These calculated values have been blurred a little, so none is exact.

As for interstitial Si (Siᵢ) diffusion in gallium arsenide (GaAs) (doubly positive), the 3D migration barrier with approximate r2SCAN meta-GGA comes out at 0.71 eV.
Here the ΔEm for migration in the (0 0 1) plane for interstitial Zn (Znᵢ) diffusion in rhombohedral lithium tantalum oxide (LiTaO₃) (No. 161, rhombohedral, doubly positive) is given by approximate r2SCAN meta-GGA as 2.1 eV.
For interstitial Zn (Znᵢ) diffusion in aluminum arsenide (AlAs) (doubly positive), the 3D migration barrier at the approximate HSE06 hybrid DFT level of theory is about 0.34 eV.
We consider interstitial Sn (Snᵢ) diffusion in monoclinic aluminum oxide (Al₂O₃) (No. 12, θ-phase, net charge +4) (remark: r2SCAN's barrier changed by +0.51 eV from the smaller supercell to the larger, so it may not be converged in the cell's size; In r2SCAN a form with the displaced host atom further from the guest, or the host further rearranged, lies up to 0.4 eV below the lowest compact form; The r2SCAN search in 100 sites also met a path whose top is at only about 1.6 eV), for which the approximate HSE06 hybrid DFT ΔEm ([0 0 1] direction) is about 2.49 eV.
In the case of interstitial F (Fᵢ) diffusion in gallium arsenide (GaAs) (singly negative), the 3D migration barrier from approximate HSE06 hybrid DFT is about 0.7 eV.
In the case of H migration by the interstitial mechanism in LaAlO3 (R-3c, rhombohedral, charge -1), the ΔEm for migration in the (0 0 1) plane from approximate HSE06 hybrid DFT is 0.7 eV.
In the approximate r2SCAN meta-GGA description of the B–vacancy pair moving on the In sublattice in indium phosphide (InP) (triply negative), the 3D migration barrier is 2.10 eV.
